These notes report only estimates from a machine-learned model of what the named methods would give, not calculations or measurements. Some random noise has been added.

[ML-predicted HSE06] The neutral-state binding energy for the nearest-neighbour configuration of one La atom in place of a host In atom and H substituting for O in crystalline InGaZnO4, with Ga and Zn ordered in rows is 0.1 eV.
In this work, the binding energy (drop in energy from two distant neutral defects to one neutral pair) for the Pd adatom adjacent to substitutional Nb on the Mo site in monolayer MoS2 at the ML-predicted HSE06 level is 2.00 eV.
ML-predicted HSE06 predicts the defect-pair binding energy for GaN (P63mc) with substitutional Ca on the Ga site sitting right next to the Cr_i defect (remark: all defects neutral) to be about 3.60 eV.
Result for the F interstitial in the first coordination shell of substitutional S on the O site in cuprite Cu2O, ML-predicted HSE06 level, neutral complex binding energy: 0.3 eV.
ML-predicted HSE06 predicts the defect-pair binding energy for a complex of a single Y atom replacing Ce and a single Pd interstitial at nearest-neighbour separation in fluorite CeO2 (remark: all defects neutral) to be 0.9 eV.
For the Ag interstitial as a nearest neighbour of an interstitial Nb atom in zinc-blende GaAs, the ML-predicted HSE06 pair dissociation energy (energy needed to split the neutral pair into isolated neutral defects) is 0.6 eV.
In the ML-predicted HSE06 description of a single H atom replacing O immediately neighbouring Se substituting for O in θ-Al2O3, the pair binding strength (energy by which the neutral pair lies below its separate neutral constituents) is -0.4 eV.
Turning to CaF2 containing one Y atom in place of a host Ca atom and one Pd atom in an interstitial position as nearest neighbours, the ML-predicted HSE06 neutral complex binding energy amounts to about 1.4 eV.
Question: For Nb substituting for W adjacent to a single La atom replacing W in monolayer WSe2, what is the pairing energy (isolated neutral defects minus neutral pair, positive if bound) in ML-predicted HSE06? Answer: about 0.6 eV.
With exchange and correlation described by ML-predicted HSE06, the defect binding energy (pair and separate parts all uncharged, positive means bound) for a single Ta interstitial paired with the B_Ge substitutional defect at nearest-neighbour distance in rutile GeO2 is 6.0 eV.
Going by ML-predicted HSE06, the pair stabilization energy (energy saved by combining two neutral defects into a neutral complex) for an interstitial Zn atom as a nearest neighbour of Sb substituting for O in ZnO should be 2.0 eV.
